Machine-learning estimates, not calculations

ML-HSE06 predicts that the 1NN complex of one Cl atom in place of a host O atom with Be at an interstitial site in wurtzite ZnO (P63mc) has a complex binding energy with E_F at the valence band's top of -1.07 eV.
surrogate HSE06 predicts that a complex of an interstitial Li atom and a single N atom replacing O at nearest-neighbour separation in HfZrO4 (Pc) (an ordered alloy) has an energy gain upon N_O(-1) + Li_i(+1) → N_O–Li_i(0) of 0.32 eV.
surrogate HSE06 predicts that the Au_Si-Zn_Si complex in diamond cubic Si (Fd-3m) has a binding energy (positive if they attract) (Au_Si(0) + Zn_Si(-1) → Au_Si–Zn_Si(-1)) of 1.61 eV.
ML-predicted HSE06 predicts that Mg on Si's site next to Si on O's site in low quartz (SiO2) has a charge-conserving binding energy for Mg_Si(-2) + Si_O(0) → Mg_Si–Si_O(-2) of 0.65 eV.
ML-HSE06 gives a complex of Ta substituting for Zr and the I-on-O substitution at nearest-neighbour separation in monoclinic ZrO2 an energy lowering upon pairing, I_O(0) + Ta_Zr(0) → I_O–Ta_Zr(0) of 0.65 eV.
surrogate HSE06 predicts that a P_C substitution next to a fluorine interstitial in C (Fd-3m) has a binding energy when E_F lies at the conduction band's bottom of 0.48 eV.
ML-predicted HSE06 predicts that As on N's site next to Sr on Ga's site in wurtzite GaN (P63mc) has a binding energy (positive if they attract) (As_N(+1) + Sr_Ga(+1) + 2 h⁺ → As_N–Sr_Ga(+4)) of 1.42 eV.
ML-estimated HSE06 gives the nearest-neighbour pair of As on the La sublattice and the Zr_La substitutional defect in hexagonal La2O3 a binding energy for As_La(0) + Zr_La(+1) → As_La–Zr_La(+1) of 0.41 eV.
ML-estimated HSE06 predicts that magnesium replacing a silicon atom next to oxygen at a nitrogen site in Si2N2O (Cmc21) has a binding energy (positive if they attract) (between neutral defects) of 5.63 eV.
ML-predicted HSE06 gives Mg on Ti's site next to S on O's site in tetragonal SrTiO3 (I4/mcm) a binding energy of the neutral pair of 2.07 eV.
ML-HSE06 predicts that a vacancy of O next to interstitial Ni in alpha-Al2O3 (R-3c) has a neutral-state association energy of 1.32 eV.
ML-predicted HSE06 gives interstitial Cl next to Mn occupying one Zn site in zinc-blende ZnS a neutral-state association energy of 0.74 eV.
ML-estimated HSE06 predicts that C on the O sublattice paired with an interstitial Fe atom at nearest-neighbour distance in beta-Ga2O3 (C2/m) has a binding energy (positive if they attract) (Fermi level at the host's own trapped hole's level) of -2.18 eV.
ML-predicted HSE06 predicts that S on O's site next to S on O's site in MgO (Fm-3m) has a binding energy (attraction positive) for S_O(+1) + S_O(+2) → S_O–S_O(+3) of 1.22 eV.
surrogate HSE06 predicts that Be at an interstitial site and Hf substituting for Al on neighbouring sites in w-AlN has a binding energy (Fermi level at the conduction band's bottom) of 1.21 eV.
ML-HSE06 gives F at an interstitial site immediately neighbouring a single Y atom replacing Cu in Cu2O (Pn-3m) a pair binding energy at total charge +1 of 1.55 eV.
ML-predicted HSE06 predicts that Hf on Y's site next to interstitial N in cubic Y2O3 has an association energy for Hf_Y(+1) + N_i(0) → Hf_Y–N_i(+1) of 0.29 eV.
ML-predicted HSE06 gives Zn on Ge's site next to interstitial H in alpha-quartz GeO2 (P3121) a binding energy (Fermi level at the host's own trapped hole's level) of 0.29 eV.
surrogate HSE06 gives a single Si vacancy and the Te_C substitutional defect side by side in 4H-SiC a defect-pair binding energy for Te_C(0) + v_Si(-2) → Te_C–v_Si(-2) of 5.78 eV.
ML-estimated HSE06 predicts that a complex of a vacant O site and Se substituting for O at nearest-neighbour separation in anatase TiO2 has a binding energy of the complex formed via Se_O(+6) + v_O(+2) → Se_O–v_O(+8) of -0.48 eV.
estimated HSE06 gives vanadium in an interstitial position neighboring a P substitutional in Ge a pair binding energy (energy cost of separating the pair) for (P(Ge)–vanadium(i)) (q = +2) formed from P(Ge) (q = +1) + vanadium(i) (q = +1) of -0.14 eV.
ML-HSE06 gives the C_O substitutional defect directly beside an extra Cr atom between lattice sites in baddeleyite-type HfO2 an association energy for C_O(-1) + Cr_i(+1) → C_O–Cr_i(0) of 2.45 eV.
estimated HSE06 gives one Hf atom in place of a host B atom paired with Ba substituting for B at nearest-neighbour distance in bulk hexagonal BN a defect-pair binding energy for Ba_B(-1) + Hf_B(+1) → Ba_B–Hf_B(0) of 1.67 eV.
surrogate HSE06 gives the Be_Ga-Cl_i pair in zinc-blende GaAs a binding energy with pair and constituents neutral of 1.54 eV.
ML-estimated HSE06 gives the Sb_Al-Ni_i complex in rhombohedral LaAlO3 a complex binding energy, Sb_Al(0) + Ni_i(0) + 2 e⁻ → Sb_Al–Ni_i(-2) of 0.53 eV.
estimated HSE06 gives substitutional Ta on the Ca sublattice next to a W atom occupying a Ca site in CaF2 (Fm-3m) a fixed-charge binding energy (q = +5) of -1.55 eV.
ML-predicted HSE06 gives chlorine in place of one oxygen atom paired with tin at a hafnium site in hafnon, HfSiO4 a binding energy, neutral complex from neutral partners of 1.84 eV.
estimated HSE06 gives Mn replacing a W atom next to Ti at a W site in tungstenite (WS2) (P63/mmc) a E_B (neutral) of 0.8 eV.
ML-HSE06 predicts that a nearest-neighbor pair of Y on the Ga site and F substituting for P in zinc-blende GaP has a neutral complex dissociation energy of 1.17 eV.
surrogate HSE06 predicts that substitutional Zn on the In site adjacent to the Be_i defect in zinc-blende InP (F-43m) has an equilibrium binding energy at the valence band's top of 1.05 eV.